Estimates for ideal, clean interfaces

ML-predicted r2SCAN+rVV10 predicts that Cmcm VB(111) on P63/mmc TaS2(0001) has a work of separation of 1.6 J/m².
ML-predicted r2SCAN+rVV10 gives a Nb₂GaC(0001)/MgCN₂(01-12) junction (remark: this method failed a lab check: work of separation) a work of separation of 1.6 J/m².
ML-predicted r2SCAN+rVV10 gives a Mo₃B₂(110)/RhTe(10-11) junction a work of separation of 3.6 J/m².
ML-predicted r2SCAN+rVV10 predicts that a film of Re(0001) on WSi-terminated W5Si3-structured W₅Si₃(110) (remark: this method has passed no lab check, and failed one on pairs that react) has a work of separation of 5 J/m².
ML-predicted r2SCAN+rVV10 gives a film of Be(0001) on orthorhombic perovskite-structured NaTaO₃(120) (remark: this method failed a lab check: a work of adhesion's change between two substrates) a work of separation of 0.7 J/m².
ML-predicted r2SCAN+rVV10 gives a PtSi(011)/HfH₂(101) junction a work of separation of 2.5 J/m².
ML-predicted r2SCAN+rVV10 gives a Ni(100)/YPt₂(111) junction a work of separation of 3.6 J/m².
ML-predicted r2SCAN+rVV10 predicts that a Pt₅Se₄(001)/AlInP₂(112) [zincblende (110)] junction (remark: this method failed a lab check: work of separation) has a work of separation of 0.9 J/m².
ML-predicted r2SCAN+rVV10 gives Pnma GdAlO3(110) on Pnma BaCO3(100) a work of separation of 1.4 J/m².
ML-predicted r2SCAN+rVV10 predicts that a TiAl(001)/LaBr₃(10-10) junction (remark: this method failed a lab check: work of separation) has a work of separation of 0.8 J/m².
ML-predicted r2SCAN+rVV10 gives Im-3m Cs(110) on I222 Ag2BaSnS4(010) (remark: this method failed a lab check: work of separation) a work of separation of 1 J/m².
ML-predicted r2SCAN+rVV10 gives a Re(10-10)/MoGe₂(001) junction a work of separation of 4.2 J/m².